TaTi2Ni6GeSb2 (Cmcm) by ML-r²SCAN → CIELAB lightness 77.8